Surrogate-model predictions

crystal  space group  case  theory  result
wurtzite GaN  -  nearest-neighbor pair of B substituting for Ga and Ag substituting for Ga  surrogate HSE06  binding energy (positive if they attract) (Ag_Ga(0) + B_Ga(0) → Ag_Ga–B_Ga(0)) 0.52 eV
monoclinic HfO2  -  nearest-neighbour pair of C occupying one Hf site and one As atom in place of a host O atom  ML-predicted HSE06  binding energy (positive if they attract) (As_O(+3) + C_Hf(0) → As_O–C_Hf(+3)) 4.06 eV
3C-SiC  -  Au_C-Be_i complex  ML-HSE06  binding energy of the neutral pair 4.13 eV
orthorhombic Si2N2O  -  N vacancy beside substitutional Sr on the Si sublattice  estimated HSE06  fixed-charge binding energy (q = -1) 4.34 eV
diamond cubic Si  Fd-3m  Ga on the Si sublattice immediately neighbouring substitutional Be on the Si site  ML-HSE06  charge-neutral pair binding energy 0.3 eV
h-BN  P63/mmc  Ta_B substitutional defect immediately neighbouring one S atom in place of a host N atom  ML-estimated HSE06  stabilization energy of the pair in S_N(+1) + Ta_B(+2) → S_N–Ta_B(+3) -1.45 eV
monoclinic ZrO2  -  interstitial Be next to interstitial Cl  ML-predicted HSE06  binding energy (positive if they attract) (Be_i(+2) + Cl_i(+1) → Be_i–Cl_i(+3)) 0 eV
bixbyite In2O3  -  Cd on In's site next to Zn on In's site  estimated HSE06  binding energy evaluated at mid-gap -0.09 eV
rutile SnO2  P42/mnm  B on Sn's site next to Si on O's site  estimated HSE06  binding energy in the neutral charge state 4.02 eV
α-quartz SiO2  -  single Se atom replacing O in the first coordination shell of interstitial N  ML-predicted HSE06  binding energy of the +3 complex 0.09 eV
wurtzite AlN  -  complex of Ta substituting for Al and an extra, interstitial H atom  ML-estimated HSE06  energy released by the reaction Ta_Al(+2) + H_i(+1) → Ta_Al–H_i(+3) -0.96 eV
sapphire (Al2O3)  -  K on Al's site next to Y on Al's site  estimated HSE06  pair binding energy (K_Al(-1) + Y_Al(0) → K_Al–Y_Al(-1)) 0.43 eV
Hf0.5Zr0.5O2 in hafnia's polar orthorhombic form, with Hf and Zr in alternate (001) planes  -  single La atom replacing Zr as a nearest neighbour of the Si_O substitutional defect  surrogate HSE06  binding energy (positive if they attract) (La_Zr(-1) + Si_O(0) → La_Zr–Si_O(-1)) 0.53 eV
quartz-type GeO2  -  1NN complex of Li occupying one Ge site with Fe on the Ge sublattice  estimated HSE06  binding energy (positive if they attract) (Fe_Ge(0) + Li_Ge(-1) → Fe_Ge–Li_Ge(-1)) 1.39 eV
beta-Ga2O3  C2/m  Cl on O's site next to Sr on Ga's site  estimated HSE06  binding energy with the Fermi level at the host's own trapped hole's level 0.11 eV
diamond-cubic Ge  -  Ge interstitial beside P in place of one Ge atom  surrogate HSE06  binding energy (Fermi level at the valence band's top) -0.2 eV
hafnon (HfSiO4)  -  C on O's site next to Ge on Si's site  ML-estimated HSE06  complex binding energy with E_F at the valence band's top 0.06 eV
zinc-blende ZnS  -  vanadium interstitial complexed with Ag replacing Zn  surrogate HSE06  binding energy (positive if they attract) (between neutral defects) 3.11 eV
beta-Si3N4  P63/m  complex of substitutional Ca on the Si site and substitutional Ti on the Si site at nearest-neighbour separation  ML-estimated HSE06  binding energy (positive if they attract) (between neutral defects) 0.59 eV
zinc-blende InP  -  Al on In's site next to S on P's site  ML-predicted HSE06  binding energy of the neutral pair -0.06 eV
zinc-blende AlAs  -  nearest-neighbour pair of a single F atom replacing As and Fe at an interstitial site  ML-predicted HSE06  binding energy (positive if they attract) (between neutral defects) 1 eV
zinc-blende GaAs  F-43m  single Si atom replacing As next to an interstitial C atom  ML-predicted HSE06  binding energy for E_F pinned at the conduction band's bottom 0.3 eV
bulk 2H-WS2  -  Ge_W-I_S complex  ML-estimated HSE06  binding energy associated with Ge_W(-1) + I_S(+1) → Ge_W–I_S(0) 0.68 eV
hexagonal La2O3  P-3m1  C substituting for O next to Hf in place of one La atom  ML-estimated HSE06  pair binding energy for a Fermi level at the conduction band's bottom 0.38 eV